{"compound": "ordered Al₀.₇₅Ga₀.₂₅AgS₂", "space_group": "No. 146", "method": "ML-DFT-r2SCAN", "effective hole mass parallel to the ab plane [mₑ]": 2.38}
{"compound": "U₃CaNa₂O₁₁", "space_group": "No. 167", "method": "ML-r2SCAN+U", "conduction-band effective mass parallel to the ab plane [mₑ]": 12.9}
{"compound": "CdCaSrSbAs", "space_group": "No. 36", "method": "ML-r2SCAN+rVV10 and r2SCAN", "piezoelectric stress coefficient e33 maximized over crystal orientation [C m⁻²]": 0.34}
{"compound": "Rb₂CaC₂O₆", "space_group": "No. 166", "method": "ML-r2SCAN+SOC", "bandgap (r2SCAN, SOC included) [eV]": 4.80}
{"compound": "AlAs₁₋ₓPₓ (x = 0.9375)–GaAs₁₋ₓPₓ (x = 0.5625) heterointerface grown on InP(001)", "method": "ML-HSE06+SOC", "estimated band gap Eg of the first layer [eV]": 1.43}
{"compound": "Ru(0001) on an Y-terminated YB₂(112̄1) substrate", "method": "ML-r2SCAN+rVV10", "remark": "this method failed a lab check", "work of adhesion (capped at twice the metal surface energy) [J m⁻²]": 3.01}
{"compound": "CoZnMg₄Si₃", "space_group": "No. 99", "method": "ML-DFT-r2SCAN", "maximum plasma energy ħω_p [eV]": 4.98}
{"compound": "monoclinic Ga₂Se₃(010)/cuprite Cu₂O(110)", "method": "ML-r2SCAN+rVV10", "interface dipole potential [eV]": 0.26}
{"compound": "Cu₇Fe₈GaTa₂", "space_group": "No. 14", "method": "ML-DFT-r2SCAN", "elastic tensor component C44 [GPa]": 78.2}
{"compound": "CaZnS₂O₆", "space_group": "No. 14", "method": "ML-r2SCAN shifted to the HSE06 gap", "long-wavelength birefringence": 0.067}
{"compound": "Mo₂Sn₄Ni₆Fe₇", "space_group": "No. 12", "method": "ML-DFT-r2SCAN", "average interband ε₂ between 800 and 2500 nm": 40.8}
{"compound": "Mo₄₉Co₇Y₈", "space_group": "No. 21", "method": "ML-DFT-r2SCAN", "elastic modulus [GPa]": 206}
{"compound": "V₁₀BaS₁₆", "space_group": "No. 2", "method": "ML-DFT-HSE06", "highest magnetic moment on any atom [μB]": 1.86}
{"compound": "SiGe₂O₆", "space_group": "No. 15", "method": "ML-r2SCANh, of the electrons alone, at long wavelengths", "n": 1.567}
{"compound": "CdTe/Hg0.5Zn0.0625Mg0.4375Te on GaSb(001)", "method": "ML-HSE06+SOC", "estimated band gap Eg of the second layer [eV]": 1.07}
{"compound": "MgSn₃Sb₃Se₈", "space_group": "No. 166", "method": "ML-DFT-r2SCAN", "resistivity–mean free path product (ρλ) [×10⁻¹⁶ Ω m²]": 39.3}
{"compound": "CeGaSbO₆", "space_group": "No. 163", "method": "ML-DFT-r2SCAN", "r2SCAN band gap without spin-orbit coupling [eV]": 2.10}
{"compound": "As₄Sn₃", "space_group": "No. 166", "method": "ML-r2SCAN+rVV10", "E_coh (SOC) [eV atom⁻¹]": 3.18}
{"compound": "ZrCdTlCl₇", "space_group": "No. 15", "method": "ML-DFT-r2SCAN", "DOS effective mass md* of the conduction band [mₑ]": 4.9}
{"compound": "Pb₂Co₂MnZr₂Li", "space_group": "No. 8", "method": "ML-DFT-r2SCAN", "reflectance (λ = 450 nm) [%]": 50.5}
{"compound": "BiAs3Te6", "space_group": "Cm", "system": "Bi vacancy", "method": "ML-r2SCAN+rVV10 with HSE06 band edges", "remark": "further charges may be stable", "transition level ε(0/−1) measured down from the CBM [eV]": 0.57}
{"compound": "a-Ge-Te-Se (23 at.% Te and 19 at.% Se, balance Ge)", "method": "ML-r2SCAN+rVV10", "remark": "a learned potential made the glass", "mean coordination": 3.2}
{"compound": "MgV2PbAu2O11", "space_group": "Cmce", "method": "ML-r2SCAN+rVV10 shifted to the HSE06 gap", "n at 589 nm": 2.28}
{"compound": "Ag2ZnBr4", "space_group": "Pnma", "method": "ML-r2SCAN+rVV10 and r2SCAN", "maximum polar-mode LO frequency ωLO [cm-1]": 232}